Approximate values: calculated results with some random noise added.

At the approximate r²SCAN level, the transition level above valence band (+2/+1) for Si on Ga's site next to a vacancy of As in CuAu-I ordered InGaAs2 (P-4m2, an ordered alloy) is about -0.11 eV.
Turning to Al on Zn's site next to interstitial H in InGaZnO4 (P2/m, an ordered alloy) (remark: at or just beyond a band edge in HSE06), the approximate r²SCAN transition level above valence band (+2/0) amounts to about 2.36 eV.
The transition level above valence band (+1/0) for a substitutional Mg impurity at the Al site next to a N vacancy in wurtzite AlN (P6$_{3}$mc), according to approximate PBE0, is 2.40 eV.
The transition level above valence band (+1/0) that approximate r²SCAN assigns to S on Si's site next to a vacancy of Si in diamond cubic Si (Fd-3m) is about 0.17 eV.
Our approximate HSE estimate of the transition level above valence band (+4/+2) for a substitutional Al impurity at the Si site next to a Si-on-N antisite defect in β-N$_{4}$Si$_{3}$ (remark: Al_Si–Si_N(+4) may not be converged) is 0.40 eV.
At the approximate r²SCAN level, the transition level above valence band (-2/-4) for a substitutional Ti impurity at the Hf site next to a Hf vacancy in ferroelectric orthorhombic HfO$_{2}$ (remark: Ti_Hf–v_Hf(-4) may not be converged; Ti_Hf–v_Hf can rearrange into a lower defect) is 0.61 eV.
This section concerns the Sb–vacancy pair in diamond cubic Si (Fd$\bar{3}$m), whose transition level above valence band (0/-1) in approximate r²SCAN is 1.2 eV.
According to approximate r²SCAN, the transition level above valence band (+2/+1) for Mg on Ti's site next to interstitial H in anatase TiO2 (I41/amd) (remark: the host may rearrange around Mg_Ti–H_i(+2); the host may rearrange around Mg_Ti–H_i(+1)) equals about 0.59 eV.
Modelling a substitutional Ge impurity at the Y site next to a substitutional Ge impurity at the Y site in cubic O$_{3}$Y$_{2}$ (remark: some electrons of Ge_Y–Ge_Y(-4) may be the host's own; the host may rearrange around Ge_Y–Ge_Y(-4)) with approximate r²SCAN, one finds that the transition level above valence band (-2/-4) is about 4.15 eV.
The approximate HSE transition level above valence band (+5/+1) for a substitutional C impurity at the O site next to a substitutional Sn impurity at the Ga site in monoclinic Ga$_{2}$O$_{3}$ (remark: C_O–Sn_Ga(+5) may not be converged) is 1.9 eV.
